Approximate values from a learned model (not first-principles results)

ML-r2SCAN+rVV10 with HSE06 band edges run on cubic Na (100) on orthorhombic SiSe2 (010), lattice match 2 (remark: this method failed a lab check) finished: electron barrier = 0.31 eV
ML-r2SCAN+rVV10 with HSE06 band edges run on Pnnm PtGe2(010) on I-42d ZnSnSb2(110) (remark: this method failed a lab check) finished: electron barrier = 0.33 eV
ML-r2SCAN+rVV10 with HSE06 band edges run on hexagonal MnBi (10-10) on orthorhombic YF3 (010) (remark: this method failed a lab check) finished: electron barrier = 3.72 eV
ML-r2SCAN+rVV10 with HSE06 band edges run on cubic Na (110) on tetragonal BaO2 (001) (remark: this method failed a lab check) finished: electron barrier = 0.98 eV
ML-r2SCAN+rVV10 with HSE06 band edges run on orthorhombic Co2Si (101) on orthorhombic SnS (100) (remark: this method failed a lab check) finished: electron barrier = 0.39 eV
ML-r2SCAN+rVV10 with HSE06 band edges run on tetragonal RuO2 (110) on rhombohedral MoS2 (0001) (remark: this method failed a lab check) finished: electron barrier = 1.06 eV
ML-r2SCAN+rVV10 with HSE06 band edges run on cubic ZrMo2 (111) on rhombohedral B6O (0001) (remark: this method failed a lab check) finished: electron barrier = 0.18 eV
ML-r2SCAN+rVV10 with HSE06 band edges run on cubic RhSi (100) on cubic PbPo (100) (remark: this method failed a lab check) finished: electron barrier = -0.25 eV
ML-r2SCAN+rVV10 with HSE06 band edges run on cubic HfN (100) on SiC (110) [F-43m] (remark: this method failed a lab check) finished: electron barrier = 0.78 eV
ML-r2SCAN+rVV10 with HSE06 band edges run on monoclinic Co2Al9 (001) on orthorhombic NaAlF4 (010) (remark: this method failed a lab check) finished: electron barrier = 2.21 eV
ML-r2SCAN+rVV10 with HSE06 band edges run on tetragonal MoO2 (101) on rhombohedral B6O (0001) (remark: this method failed a lab check) finished: electron barrier = 0.46 eV
ML-r2SCAN+rVV10 with HSE06 band edges run on cubic FeNi3 (100) on tetragonal CuAlSe2 (110) (remark: this method failed a lab check) finished: electron barrier = 0.88 eV
ML-r2SCAN+rVV10 with HSE06 band edges run on tetragonal NbPd3 (112) on cubic GaP (111)B (remark: this method failed a lab check) finished: electron barrier = 1.38 eV
ML-r2SCAN+rVV10 with HSE06 band edges run on cubic SrPd2 (110) on orthorhombic SrHfO3 (001), lattice match 3 (remark: this method failed a lab check) finished: electron barrier = 2.04 eV
ML-r2SCAN+rVV10 with HSE06 band edges run on cubic ZrW2 (110) on cubic NaCl (100) (remark: this method failed a lab check) finished: electron barrier = 1.56 eV
ML-r2SCAN+rVV10 with HSE06 band edges run on tetragonal RuO2 (100) on trigonal Sm2O2Se (01-11) (remark: this method failed a lab check; 4f levels left out) finished: electron barrier = 2.44 eV
ML-r2SCAN+rVV10 with HSE06 band edges run on Pm-3m BaMoO3(100) on R-3c LaAlO3(01-12) (remark: this method failed a lab check) finished: electron barrier = 2.31 eV
ML-r2SCAN+rVV10 with HSE06 band edges run on hexagonal Co (0001) on tetragonal Ba2OTe (001) (remark: this method failed a lab check) finished: electron barrier = 0.21 eV
ML-r2SCAN+rVV10 with HSE06 band edges run on hexagonal Ti2AlC (0001) on TiO2 (112) [I4_1/amd] (remark: this method failed a lab check) finished: electron barrier = 0.14 eV
ML-r2SCAN+rVV10 with HSE06 band edges run on rhombohedral Y2C (10-14) on cubic CdSe (110) (remark: this method failed a lab check) finished: electron barrier = -0.30 eV
ML-r2SCAN+rVV10 with HSE06 band edges run on trigonal TiTe2 (0001) on monoclinic AlNbO4 (001) (remark: this method failed a lab check) finished: electron barrier = 1.68 eV
ML-r2SCAN+rVV10 with HSE06 band edges run on rhombohedral Ti5Al2C3 (0001) on cubic Rb2PtCl6 (110) (remark: this method failed a lab check) finished: electron barrier = 0.59 eV
ML-r2SCAN+rVV10 with HSE06 band edges run on hexagonal NbSi2 (0001) on tetragonal ZrO2 (100) (remark: this method failed a lab check) finished: electron barrier = 1.58 eV
ML-r2SCAN+rVV10 with HSE06 band edges run on cubic Nb (100) on cubic RbH (100) (remark: this method failed a lab check) finished: electron barrier = 0.23 eV